{"compound": "Sr3P2S8", "space_group": "P-1", "method": "ML-DFT-HSE06", "estimated band-gap energy [eV]": 3.26}